Estimates, from a fitted model

Columns: ML-estimated characteristic Debye temperature [K]; ML-estimated enthalpy of formation [eV/atom]
cubic Sr$_4$SnP$_4$ [P$\bar{4}$3n] is 283, -1.10
Cs3S2H2O7N is 196, -1.63
HoInOs is 233, -0.38
Ti$_{0.902}$Zr$_{0.0798}$Nb$_{0.0342}$Al$_{0.984}$ is 514, -0.41
Cr$_3$Ni$_3$C is 491, -0.12
Ca$_2$GaReO$_6$ is 493, -2.53
Ca2Zr4S is 279, -0.58
Si2YC2 is 611, -0.48
Ce$_2$As$_3$Si$_5$ is 341, -0.66
Sr$_2$BiInH$_6$ is 245, -0.36
LuAl5Co [P4/mmm] is 495, -0.45
CuIr$_2$Te$_{3.63}$S$_{0.37}$ is 164, -0.28
Fe$_8$C$_{18}$N$_5$ is 622, 0.21
TiBe$_{10.8}$Fe$_{1.2}$ is 885, -0.18
Ce$_2$Be$_3$Si$_5$ is 468, -0.52
Cs$_8$AlAu$_3$O$_4$ is 118, -1.10
PrFe$_2$ is 241, -0.01
Ta$_{0.82}$Zr$_{0.18}$ is 235, -0.02
hexagonal Ti$_5$Ga$_{2.66}$Ru$_{0.34}$ [P6$_3$/mcm] is 413, -0.47
Lu$_2$Ir$_3$Ge$_5$ is 263, -0.73
NaCaAs is 328, -1.02
Ho(HS)$_3$ is 285, -0.97
cubic NbPd$_{22}$ [Fd$\bar{3}$m] is 276, -0.07
ErSc$_4$Al$_8$ is 481, -0.54